Task: estimate the ML-r2SCAN+rVV10 result for Ti3F6Cl4CuN2O in P21/c.
Answer: C66 12.2 GPa

Q: What does ML-r2SCAN meta-GGA give for V6PtIn in Pm-3?
A: The C12 is 79 GPa.

Task: estimate the ML-r2SCAN+rVV10 result for La(111) on N-ended TaN(11−21) (ε-TaN structure).
Answer: interlayer distance at the interface 1.35 Å

Q: What does ML-r2SCAN+rVV10 shifted to the HSE06 gap give for C2H9Cl2N5 in P21/c?
A: The zero-frequency electronic birefringence Δn(0) is 0.187.